Surrogate-model predictions

At the estimated HSE06 level, a Zn interstitial beside interstitial H in wurtzite ZnO shows a complex binding energy with E_F at mid-gap of -0.88 eV.
According to surrogate HSE06, the K_i-Na_i pair in Ge-I has a binding energy for all-neutral constituents of 0.04 eV.
According to estimated r2SCAN, the -4 state of vacancy-mediated Fe_Ti (V_Ti partner) in TiO2 (anatase) has a migration barrier of 2.17 eV.
At the ML-predicted HSE06 level, one Be atom in an interstitial position directly beside the Nb_Ga substitutional defect in wurtzite GaN in P63mc shows a binding energy (positive if they attract) (Nb_Ga(0) + Be_i(+2) + e⁻ → Nb_Ga–Be_i(+1)) of 0.81 eV.
At the surrogate HSE06 level, the Ga_La substitutional defect in the first coordination shell of the Ba_La substitutional defect in hexagonal La2O3 shows a binding energy associated with Ba_La(-1) + Ga_La(-2) → Ba_La–Ga_La(-3) of 0.01 eV.
At the ML-HSE06 level, a complex of Al substituting for Si and a Cd atom occupying a C site in 4H-SiC in P63mc shows a reaction energy gain for Al_Si(-1) + Cd_C(+1) → Al_Si–Cd_C(0) of 1.06 eV.
According to ML-HSE06, an extra, interstitial Mn atom beside a H atom at an interstitial site in silicon has a binding energy (positive if they attract) (H_i(0) + Mn_i(+1) → H_i–Mn_i(+1)) of 1.93 eV.
According to ML-r2SCAN, interstitially diffusing Fe in charge state +1 in zircon, ZrSiO4 has a migration energy of 0.44 eV.
At the ML-estimated HSE06 level, Nb occupying one Sn site directly beside substitutional Ca on the Sn site in tetragonal rutile SnO2 shows an energy released by the reaction Ca_Sn(0) + Nb_Sn(+1) → Ca_Sn–Nb_Sn(+1) of 0.64 eV.
At the ML-estimated HSE06 level, Co at an interstitial site and interstitial Li on neighbouring sites in ZB InP shows a binding energy (attraction positive) for Co_i(+1) + Li_i(+1) → Co_i–Li_i(+2) of -0.19 eV.
According to ML-predicted HSE06, Mo on the Al sublattice paired with interstitial F at nearest-neighbour distance in θ-Al2O3 (remark: shallow levels aren't counted) has a transition level above valence band (-1/-2) of 6.23 eV.
At the ML-HSE06 level, the Te_O-Y_Si pair in Si2N2O in Cmc21 (remark: shallow levels aren't counted) shows a thermodynamic -1/-2 level above the valence band of 6.6 eV.
According to estimated HSE06, Sc replacing an Al atom beside Fe replacing an Al atom in wurtzite AlN has a binding energy associated with Fe_Al(0) + Sc_Al(0) → Fe_Al–Sc_Al(0) of 0.05 eV.
At the ML-predicted HSE06 level, the nearest-neighbour configuration of one Al atom in place of a host Hf atom and interstitial N in monoclinic HfO2 (remark: shallow levels aren't counted) shows a +2/+1 thermodynamic level (from VBM) of 1.72 eV.
At the estimated HSE06 level, a Cr interstitial paired with a H_i interstitial in β-Ga2O3 (remark: shallow levels aren't counted) shows a ε(+3/+2) above the valence band maximum of 2.48 eV.
At the surrogate HSE06 level, N_int in charge state +1 in GaP (zinc-blende) shows a migration barrier of 1.64 eV.